Estimates, from a fitted model

Each compound, then its ML-estimated band gap [electronvolts]
Ca2MnReCl6 is 3.3
AgMgF6 is 2.5
In2Te2S (space group R-3m) is 1.2
La1.94Tb0.06O3 is 5.4
Ba0.08Sr1.92GeSe4 is 2.3
Ca0.06Sr2.94MgTa2O9 is 4.5
Sb2SO2 is 2.5
RbNbCrO6 is 2.2